Calculated results with some random noise added

1. wurtzite GaN (P63mc), Be_Ga-S_N pair: approximate HSE06 binding energy when E_F lies at the conduction band's bottom 1.07 eV